{"compound": "Ge2 Pt1 S7 Zn1", "space_group": "No. 12", "method": "ML-r²SCAN+U", "formation energy [eV per atom]": -0.46}
{"compound": "Cs2ScYO4", "space_group": "P-3m1", "method": "ML-DFT (r2SCAN)", "formation energy [eV per atom]": -2.87}
{"compound": "EuN3·6H2O", "space_group": "P2/c", "method": "ML-r²SCAN+rVV10", "formation energy [eV per atom]": -1.02}
{"compound": "Ge6 Sm2 Zn1", "space_group": "No. 12", "method": "ML-DFT (r2SCAN)", "formation energy [eV per atom]": -0.46}
{"compound": "MnVS2", "space_group": "P-1", "method": "ML-r²SCAN+rVV10", "formation energy [eV per atom]": -1.10}
{"compound": "Nb3Ta2Al3", "space_group": "Pmm2", "method": "ML-r²SCAN+rVV10", "formation energy [eV per atom]": -0.29}
{"compound": "Br4 Cu1 I3 K8", "space_group": "No. 166", "method": "ML-r²SCAN+rVV10", "formation energy [eV per atom]": -1.54}
{"compound": "Eu2 O7 Pb2", "space_group": "No. 227", "method": "ML-r²SCAN+rVV10", "formation energy [eV per atom]": -2.11}
{"compound": "As4 Ge1", "space_group": "No. 88", "method": "ML-DFT (r2SCAN)", "formation energy [eV per atom]": 0.12}
{"compound": "Ca1 In2 Y1", "space_group": "No. 123", "method": "ML-DFT (r2SCAN)", "formation energy [eV per atom]": -0.59}
{"compound": "Co3 Si29 Tl3", "space_group": "No. 65", "method": "ML-r²SCAN+rVV10", "formation energy [eV per atom]": 0.01}
{"compound": "CrRh6Ir", "space_group": "P4/mmm", "method": "ML-DFT (r2SCAN)", "formation energy [eV per atom]": -0.08}